Surrogate-model predictions

{"compound": "BeO", "system": "Se_O bound to a nearest-neighbour O vacancy, q = 0, wurtzite", "method": "surrogate r2SCAN", "migration barrier [eV]": 5.32}
{"compound": "ZnS", "space_group": "F-43m", "system": "interstitially diffusing Pt [+1], zinc-blende", "method": "ML-estimated r2SCAN", "rate-limiting migration barrier [eV]": 0.47}